Rough figures, taken from calculations and perturbed at random

crystal & symmetry & system & theory & energy barrier for diffusion (excluding formation) (along [0 0 1]) [eV] \\
\hline
GeO2 & P3121 & S migration by the interstitial mechanism, α-quartz, charge 0 & approximate r2SCAN & 1.04 \\